# Neural-network predictions for known or invented materials (not calculations)

With ML-r2SCAN+rVV10 with HSE06 band edges, we obtain for a film of Os(0001) on LiYF<sub>4</sub>(101) (scheelite structure) an electron barrier of 4.54 eV.